Approximate values from a learned model for known or invented materials.

Within ML-r²SCAN+U, the Mo–Mg exchange defect in Mg32V7MoO40 (P4/m, tetragonal) (charge: 0) is found to have a ΔE for site exchange of a nearby atom pair of 0.8 eV.